Machine-learning estimates, not calculations

Within surrogate HSE06, the Sb_Be substitutional defect paired with C substituting for O at nearest-neighbour distance in wurtzite BeO is found to have a pair binding energy at total charge +3 of 2.33 eV.
The Y_Zr-F_i pair in HfZrO4 [Pc] (an ordered alloy) was studied in ML-estimated HSE06, where its binding energy associated with Y_Zr(-1) + F_i(0) → Y_Zr–F_i(-1) equals 0.36 eV.
The H_i defect directly beside one Re atom in place of a host Hf atom in monoclinic HfO2 was studied in estimated HSE06, where its neutral-state association energy equals 1.87 eV.
Within ML-HSE06, substitutional Ba on the Zr site directly beside the Ga_Zr substitutional defect in monoclinic ZrO2 [P21/c] is found to have a binding energy evaluated at the conduction band's bottom of 0.41 eV.
A lutetium atom occupying a gallium site paired with magnesium replacing a zinc atom in InGaZnO4 [P2/m] (an ordered alloy) was studied in ML-estimated HSE06, where its pair binding energy for a Fermi level at the conduction band's bottom equals 0.01 eV.
A nearest-neighbor pair of an extra, interstitial silicon atom and interstitial copper in quartz (SiO2) [P3221] was studied in ML-predicted HSE06, where its binding energy for E_F pinned at the valence band's top equals -3.01 eV.
The C_i defect in the first coordination shell of Si occupying one Ti site in rutile TiO2 was studied in estimated HSE06, where its energy lowering upon pairing, Si_Ti(0) + C_i(+2) → Si_Ti–C_i(+2) equals 0.91 eV.
The 1NN complex of Sb occupying one Ga site with the I_N substitutional defect in wurtzite GaN was studied in surrogate HSE06, where its reaction energy gain for I_N(+2) + Sb_Ga(+2) → I_N–Sb_Ga(+4) equals -1.99 eV.
Nb in place of one Mo atom paired with interstitial C in molybdenite (MoS2) [P63/mmc] was studied in surrogate HSE06, where its neutral-state association energy equals 1.59 eV.
A nearest-neighbor pair of a missing carbon atom and phosphorus replacing a silicon atom in 4H-SiC was studied in surrogate HSE06, where its charge-neutral pair binding energy equals 2.41 eV.
Within ML-HSE06, hafnium in place of one aluminum atom next to a niobium atom occupying an aluminum site in θ-Al2O3 is found to have a binding energy for all-neutral constituents of 0.92 eV.
Cl at a S site paired with interstitial Co in 2H-WS2 [P63/mmc] was studied in estimated HSE06, where its fixed-charge binding energy (q = +2) equals -0.51 eV.
Within estimated HSE06, the Be_In-Ti_In complex in zinc-blende InP [F-43m] is found to have an energy gain upon Be_In(-1) + Ti_In(0) → Be_In–Ti_In(-1) of 0.01 eV.
A nearest-neighbor pair of a carbon atom occupying a boron site and aluminum in place of one boron atom in cubic BAs [F-43m] was studied in ML-estimated HSE06, where its fixed-charge binding energy for Al_B(0) + C_B(-1) → Al_B–C_B(-1) equals 0.25 eV.
Vanadium on a lattice site adjacent to Pt on a lattice site in Si was studied in ML-HSE06, where its Eb for Fermi energy at mid-gap (energy cost of separating the pair) equals 1.06 eV.
Within ML-predicted HSE06, Fe occupying one Al site next to one Mn atom in an interstitial position in w-AlN is found to have a binding energy for E_F pinned at mid-gap of 1.01 eV.
Within ML-predicted HSE06, the 1NN complex of the Al-on-Si substitution with W at a site normally held by Si in hafnon, HfSiO4 is found to have a binding energy (positive if they attract) (Al_Si(-1) + W_Si(-3) → Al_Si–W_Si(-4)) of -0.91 eV.
Platinum replacing a silicon atom next to interstitial copper in SiGe, ordered as zinc blende (the real alloy is random) was studied in ML-predicted HSE06, where its reaction energy gain for Pt_Si(0) + Cu_i(+1) → Pt_Si–Cu_i(+1) equals 0.45 eV.
Within ML-predicted HSE06, the Lu-on-Ga substitution with one Zr atom in place of a host Ga atom as its nearest neighbour in β-Ga2O3 is found to have a binding energy of the pair in charge state +1 of 0.06 eV.
One Si atom in place of a host N atom adjacent to Be at an interstitial site in β-Si3N4 was studied in surrogate HSE06, where its neutral-state association energy equals 2.19 eV.
Within estimated HSE06, Li on Sn's site next to P on Sn's site in romarchite (SnO) is found to have a Fermi-level-dependent binding energy at the conduction band's bottom of 0.3 eV.
Within surrogate HSE06, tungsten replacing an indium atom beside molybdenum substituting for indium in bixbyite In2O3 [Ia-3] is found to have a binding energy with the Fermi level at the host's own trapped hole's level of -2.61 eV.
Within ML-estimated HSE06, a nearest-neighbor pair of a Co_i interstitial and a vacant C site in C [Fd-3m] is found to have an association energy for v_C(-2) + Co_i(0) → v_C–Co_i(-2) of 6.84 eV.
Within ML-predicted HSE06, substitutional Se on the N site immediately neighbouring a single S atom replacing N in bulk hexagonal BN is found to have an association energy for S_N(0) + Se_N(-1) → S_N–Se_N(-1) of 0.63 eV.
Within ML-predicted HSE06, a nearest-neighbor pair of a missing As atom and Zr in place of one Ga atom in zinc-blende GaAs [F-43m] is found to have a binding energy (positive if they attract) (Zr_Ga(+1) + v_As(-1) → Zr_Ga–v_As(0)) of 0.89 eV.
Substitutional Be on the W site next to an extra Se atom between lattice sites in 2H-WSe2 [P63/mmc] was studied in ML-predicted HSE06, where its binding energy evaluated at the conduction band's bottom equals 0.26 eV.
An interstitial F atom with Ga substituting for O as its nearest neighbour in wurtzite ZnO was studied in estimated HSE06, where its binding energy in the neutral charge state equals 3.41 eV.
Within ML-predicted HSE06, substitutional Sr on the La site directly beside C substituting for La in hexagonal La2O3 [P-3m1] is found to have a charge-neutral pair binding energy of 4.68 eV.
Ta on Y's site next to a vacancy of Y in cubic Y2O3 [Ia-3] was studied in surrogate HSE06, where its binding energy (attraction positive) for Ta_Y(+1) + v_Y(-3) → Ta_Y–v_Y(-2) equals 1.21 eV.
Within ML-HSE06, the Si_O-N_i pair in rutile SnO2 [P42/mnm] is found to have a binding energy (positive if they attract) (Fermi level at the valence band's top) of -1.84 eV.